Machine-learning estimates, not calculations

WSi₂ (110) with a Pd₃Sn (110) overlayer
functional: ML-predicted r2SCAN+rVV10
work of interfacial separation: 3.74 J m-2